Task: estimate the ML-r2SCAN+rVV10 result for the (100) surface of SrCdSbF in P4/nmm (from the bulk band edges).
Answer: E_vac − E_CBM 2.68 eV

Task: estimate the ML-r2SCAN result for the trigonal Co1 Mn1 O6 W1(10-10) surface in No. 163 (from the bulk band edges).
Answer: E_vac − E_CBM 5.33 eV

Task: estimate the ML-r2SCAN+rVV10 result for the monoclinic Cu1 In1 S1 Te1(11-1) surface in No. 9 (from the bulk band edges).
Answer: E_vac − E_CBM 4.58 eV

Task: estimate the ML-HSE06 result for the (010) surface of Mg2Zn2InSe5 in P21212 (from the bulk band edges).
Answer: E_vac − E_CBM 4.16 eV

Task: estimate the ML-r2SCAN+rVV10 result for the monoclinic Fe1 Mg1 Se5 Te2 Zn5(102) surface in No. 4 (from the bulk band edges).
Answer: E_vac − E_CBM 4.15 eV

Task: estimate the ML-r2SCAN+rVV10 result for the orthorhombic H8 N3 Na1(010) surface in No. 20 (from the bulk band edges).
Answer: E_vac − E_CBM 1.05 eV

Q: What does ML-r2SCAN+rVV10 give for the monoclinic S4 Ta1(111) surface in No. 15 (from the bulk band edges)?
A: The E_vac − E_CBM is 3.83 eV.

Task: estimate the ML-r2SCAN result for the triclinic F16 Mg1 Mn7 Se16 Sr16(1-10) surface in No. 2 (from the bulk band edges).
Answer: E_vac − E_CBM 1.87 eV

Task: estimate the ML-HSE06 result for the orthorhombic Ba4 Fe1 O8 Sb1(010) surface in No. 65 (from the bulk band edges).
Answer: E_vac − E_CBM 0.41 eV

Q: What does ML-HSE06 give for the tetragonal Ag1 Bi2 Ni1 Se4(001) surface in No. 121 (from the bulk band edges)?
A: The E_vac − E_CBM is 4.28 eV.

Q: What does ML-r2SCAN give for the triclinic Ga1 Na6 Nd2 O10 W1(21-1) surface in No. 2 (from the bulk band edges) (remark: 4f levels left out)?
A: The E_vac − E_CBM is 1.43 eV.

Q: What does ML-HSE06 give for the monoclinic Se3 Ti1 Tl2(11-2) surface in No. 12 (from the bulk band edges)?
A: The E_vac − E_CBM is 3.97 eV.

Q: What does ML-HSE06 give for the monoclinic Mn6 O24 Re1 Si2 Sm3(010) surface in No. 14 (from the bulk band edges) (remark: 4f levels left out)?
A: The E_vac − E_CBM is 4.96 eV.

Q: What does ML-HSE06 give for the triclinic B2 O16 Rb1 S4(100) surface in No. 2 (from the bulk band edges)?
A: The E_vac − E_CBM is 4.95 eV.

Task: estimate the ML-HSE06 result for the trigonal Ca1 O9 Si4(10-10) surface in No. 150 (from the bulk band edges).
Answer: E_vac − E_CBM 2.54 eV

Task: estimate the ML-r2SCAN result for the Ruddlesden-Popper K3Zn2F7(001) surface (from the bulk band edges).
Answer: E_vac − E_CBM 0.58 eV

Q: What does ML-r2SCAN give for the orthorhombic Cu3 O4 Sr1(112) surface in No. 65 (from the bulk band edges)?
A: The E_vac − E_CBM is 3.75 eV.

Task: estimate the ML-HSE06 result for the monoclinic Hf1 Mn1 Ni10 O14(411) surface in No. 3 (from the bulk band edges).
Answer: E_vac − E_CBM 3.38 eV

Task: estimate the ML-HSE06 result for the trigonal B1 Se3 W1(10-12) surface in No. 164 (from the bulk band edges).
Answer: E_vac − E_CBM 3.73 eV

Q: What does ML-r2SCAN give for the (3-2-12) surface of Co6VF12 in R-3 (from the bulk band edges)?
A: The E_vac − E_CBM is 3.46 eV.

Task: estimate the ML-r2SCAN result for the trigonal Mn1 Te2 Zn1(11-20) surface in No. 156 (from the bulk band edges).
Answer: E_vac − E_CBM 3.66 eV

Task: estimate the ML-r2SCAN result for the triclinic Cr1 Ga2 S6(01-1) surface in No. 2 (from the bulk band edges).
Answer: E_vac − E_CBM 5.43 eV

Task: estimate the ML-r2SCAN+rVV10 result for the (001) surface of C13H18O2 in P-1 (from the bulk band edges).
Answer: E_vac − E_CBM 1.57 eV

Task: estimate the ML-r2SCAN result for the monoclinic Ge1 Ir1 Se1(100) surface in No. 14 (from the bulk band edges).
Answer: E_vac − E_CBM 4.47 eV